# Learned estimates of DFT results for known or invented materials (not calculations)

At the ML-DFT-HSE06 level, O4 Pb1 Zn2 (P1) shows a high-frequency relative permittivity of 4.6.

At the ML-HSE06, on the structure from r2SCAN+U level, Cu2 F12 Ga1 Na5 (P-1) shows a high-frequency relative permittivity of 2.0.

At the ML-r2SCAN and HSE06 level, Bi2 Mo1 O6 (I4_1/acd) shows a high-frequency relative permittivity of 5.5.

According to ML-DFT-r2SCAN, Ga2 Mg1 O4 (P2/m) has an ion-clamped dielectric constant (r²SCAN) of 3.5.